Task: estimate the ML-r2SCAN result for crystalline Ta3Al/hafnium silicate (remark: a learned potential made the glass; this method failed a lab check).
Answer: effective work function 4.1 eV

Q: What does ML-r2SCAN give for iron rhodium/hafnium oxide (remark: a learned potential made the glass; this method failed a lab check)?
A: The effective work function is 4.5 eV.

Task: estimate the ML-r2SCAN result for crystalline ZrW/alumina (remark: a learned potential made the glass; this method failed a lab check).
Answer: effective work function 3.8 eV

Q: What does ML-r2SCAN give for Fe3Ca/zirconia (remark: a learned potential made the glass; this method failed a lab check)?
A: The effective work function is 3.5 eV.

Q: What does ML-r2SCAN give for Hf3Sn/hafnium oxide, with 2 interfacial O atoms per nm² (remark: a learned potential made the glass; this method failed a lab check)?
A: The effective work function is 3.6 eV.

Q: What does ML-r2SCAN give for Hf3Ru on amorphous Al2O3 with 4.5 O/nm² between them (remark: a learned potential made the glass; this method failed a lab check)?
A: The effective work function is 3.7 eV.

Task: estimate the ML-r2SCAN result for crystalline Ta3MoC4/alumina (remark: a learned potential made the glass; this method failed a lab check).
Answer: effective work function 4.0 eV

Task: estimate the ML-r2SCAN result for IrSi3 on amorphous HfO2 (remark: a learned potential made the glass; this method failed a lab check).
Answer: effective work function 3.8 eV

Q: What does ML-r2SCAN give for crystalline MoScC2/zirconia (remark: a learned potential made the glass; this method failed a lab check)?
A: The effective work function is 4.0 eV.

Task: estimate the ML-r2SCAN result for Al3Si/zirconia, with 2 interfacial O atoms per nm² (remark: a learned potential made the glass; this method failed a lab check).
Answer: effective work function 3.6 eV

Task: estimate the ML-r2SCAN result for crystalline Ni3Tc/zirconia (remark: a learned potential made the glass; this method failed a lab check).
Answer: effective work function 4.4 eV

Q: What does ML-r2SCAN give for crystalline NbTiC2 on amorphous HfSiO4 with 4.5 O/nm² between them (remark: a learned potential made the glass; this method failed a lab check)?
A: The effective work function is 4.0 eV.

Q: What does ML-r2SCAN give for crystalline RuC on amorphous Al2O3 (remark: a learned potential made the glass; this method failed a lab check)?
A: The effective work function is 4.4 eV.

Task: estimate the ML-r2SCAN result for largely disordered AlHf/zirconia, with 7 interfacial O atoms per nm² (remark: a learned potential made the glass; this method failed a lab check).
Answer: effective work function 3.6 eV

Task: estimate the ML-r2SCAN result for Re3Pb/zirconia (remark: a learned potential made the glass; this method failed a lab check).
Answer: effective work function 4.4 eV

Task: estimate the ML-r2SCAN result for Mo3Be/zirconia (remark: a learned potential made the glass; this method failed a lab check).
Answer: effective work function 4.0 eV

Q: What does ML-r2SCAN give for Ba3Rh/silica (remark: a learned potential made the glass; this method failed a lab check)?
A: The effective work function is 2.8 eV.

Task: estimate the ML-r2SCAN result for Mo3Ru/alumina (remark: a learned potential made the glass; this method failed a lab check).
Answer: effective work function 4.1 eV

Task: estimate the ML-r2SCAN result for Zr3Cu/silica (remark: a learned potential made the glass; this method failed a lab check).
Answer: effective work function 3.7 eV

Task: estimate the ML-r2SCAN result for crystalline MoTiN2/silica (remark: a learned potential made the glass; this method failed a lab check).
Answer: effective work function 3.6 eV

Q: What does ML-r2SCAN give for Ru3Ni/hafnium silicate, with 4.5 interfacial O atoms per nm² (remark: a learned potential made the glass; this method failed a lab check)?
A: The effective work function is 5.3 eV.

Task: estimate the ML-r2SCAN result for largely disordered Lu3Nb/hafnium oxide, with 7 interfacial O atoms per nm² (remark: a learned potential made the glass; this method failed a lab check).
Answer: effective work function 3.3 eV

Task: estimate the ML-r2SCAN result for Al3W/silica (remark: a learned potential made the glass; this method failed a lab check).
Answer: effective work function 4.0 eV

Q: What does ML-r2SCAN give for PtHf on amorphous HfO2 (remark: a learned potential made the glass; this method failed a lab check)?
A: The effective work function is 3.6 eV.

Q: What does ML-r2SCAN give for crystalline Pd3Mo/hafnium silicate, with 7 interfacial O atoms per nm² (remark: a learned potential made the glass; this method failed a lab check)?
A: The effective work function is 6.0 eV.

Task: estimate the ML-r2SCAN result for Y3Fe on amorphous Al2O3 (remark: a learned potential made the glass; this method failed a lab check).
Answer: effective work function 3.4 eV

Q: What does ML-r2SCAN give for crystalline VW/silica (remark: a learned potential made the glass; this method failed a lab check)?
A: The effective work function is 4.2 eV.

Task: estimate the ML-r2SCAN result for SbAu on amorphous Al2O3 (remark: a learned potential made the glass; this method failed a lab check).
Answer: effective work function 4.6 eV

Q: What does ML-r2SCAN give for crystalline W3Ta/zirconia (remark: a learned potential made the glass; this method failed a lab check)?
A: The effective work function is 3.9 eV.

Task: estimate the ML-r2SCAN result for crystalline TiZrC2/hafnium oxide, with 2 interfacial O atoms per nm² (remark: a learned potential made the glass; this method failed a lab check).
Answer: effective work function 3.5 eV

Task: estimate the ML-r2SCAN result for crystalline Ti3ZrN4/hafnium oxide, with 4.5 interfacial O atoms per nm² (remark: a learned potential made the glass; this method failed a lab check).
Answer: effective work function 4.7 eV

Q: What does ML-r2SCAN give for MgZn/hafnium silicate (remark: a learned potential made the glass; this method failed a lab check)?
A: The effective work function is 3.7 eV.